{"compound": "iron vanadium oxide FeVO3", "space_group": "P21/c", "method": "ML-HSE06", "ε_∞": 6.34}